Estimates, from a fitted model

For each compound: ML-estimated formation enthalpy [eV/atom]; ML-estimated point of fusion [K]; ML-estimated volume per atom V₀ [Å³]
RuS is -0.44 1666 14.8
Ba3Mn2O16P4 is -2.89 1513 13.9
As12Y is -0.23 947 22
scandium dioxide [#225] is -3.23 2158 10.2
Ni3Pt2 is -0.09 1702 12.7
Hg2Na2S3 is -0.70 895 24
F7LaSr2 is -4.30 1477 15.1
PtAl0.67Ni1.33 is -0.59 1610 12.7
CrO4Sn is -2.00 1720 10.8
In3La5 is -0.52 1379 33
AsBaNaO4 is -2.40 1478 15.1
Cl4KYb is -2.49 947 29
titanyl fluoride is -3.49 1195 12.9
O3RhY is -2.50 2025 11.3
La0.8Ce0.2FeO2.992 is -2.87 1944 12.3
Na2O11Pr2Re2 is -2.44 1368 13.6
In1.76Pd0.24 is -0.20 524 24
Fe3Hf2 is -0.27 1827 15.0
K4MoO5 [I4/m] is -2.04 1157 17.7
Al2GeO5 is -2.93 1983 10.7
F6K2Sb is -2.72 805 16.1
Ca7F3KO12Sn3 is -2.97 2007 13.7
MgMoSm4 is -0.05 1057 28
sodium aurate [#14] is -0.88 1066 13.2
O6STe is -1.17 808 12.9
Ce2O3Ta is -3.07 2585 15.4
F2Mg2O3S is -2.74 1154 11.8
Se3Tl [#221] is -0.14 657 28
SrCe0.97Y0.03O2.975 is -3.53 2206 15.7
Cr1.666Rh0.294Se3 is -0.68 1406 19.4
DyV is 0.08 1451 22
Ag0.85As0.15 is 0.02 929 17.5